A fitted model's guesses.

Na3GaSi4O11 (Pnc2); ML-r²SCAN0; static permittivity: 5.20
Pd(BrO3)2·H2O (P2_1/c); ML-r²SCAN0 (remark: without LO-TO splitting); top optical phonon: 3635 cm-1
InSbTe (Pnma); ML-G0W0 with spin-orbit coupling; predicted band gap: 1.02 eV
amorphous Sr39Y33As28 oxynitride with 23% N; ML-r2SCAN (remark: a learned potential made the glass); formation energy: -2.59 eV/atom
HfSb2 (Pnma); ML-r²SCAN+rVV10; shear modulus: 57 GPa
monolayer BiOCl on Tl(0001); ML-r²SCAN+rVV10; unrelaxed work of separation: 0.33 J/m²
CoPt2RuSc8 (P2/m); ML-r2SCAN; plasma frequency: 2.09 eV
Ca2Co2Ge2N (C2/m), (10-1) surface; ML-r2SCAN; surface energy: 1.09 J/m2
amorphous Fe84Y16 oxide; ML-r²SCAN+rVV10 (remark: a learned potential made the glass); formation energy: -2.37 eV/atom
O64PSr24V15 (R3m); ML-r²SCANh; energy of formation: -3.12 eV/atom
Bi(0001) on a MoC(10−10) substrate; ML-r²SCAN+rVV10 (remark: this method failed a lab check); work of separation: 1.07 J/m²
Ag(100) contact to single-layer MoSe2; ML-r²SCAN+rVV10; unrelaxed work of separation: 0.75 J/m²
amorphous Zr48Nb39Ta13 oxide; ML-r²SCAN+rVV10 (remark: a learned potential made the glass); Young's modulus: 104 GPa
In2Pd5Sn (I4/mmm), (101) slab; ML-RPBE; adsorption energy of H by RPBE: -0.15 eV
CdK4SeTe2 (P-1), temperature: 300; ML-r2SCAN; mean lattice thermal conductivity with one isotope of each element at 300 K by the Boltzmann equation in r2SCAN: 0.49 W/(m K)
Ag, dilute W impurity; ML-r2SCAN; heat of solution from its element: 3.40 eV
PdNbO3N (C2/m); ML-r²SCAN+U; electronic permittivity: 7.22
AcFeTeO6 (P-31c); ML-r²SCAN+U (remark: without LO-TO splitting); top optical phonon: 715 cm-1
ordered HgSn0.5Ge0.5P2 (I-4), interchange of one Ge atom and one Sn atom, charge: 0; ML-r2SCAN; energy to exchange two nearby atoms: 0.07 eV
ordered CaTi0.875Zr0.125O3 (I4/m), (102) slab; ML-r2SCAN; surface energy: 1.25 J/m2
Al2GeSe6Zn (P-6m2), Se-on-Zn antisite; ML-HSE06 (remark: further charges may be stable); transition level above valence band (+1/0): 0.36 eV
Co6GeHf2W4 (R-3m); ML-r2SCAN; energy of formation: -0.11 eV/atom
Rb2S (P6_3/mmc); ML-r2SCAN; bulk modulus: 19.7 GPa
CaNi4Pt6Rh (P6/mmm); ML-r2SCAN; shear modulus: 84 GPa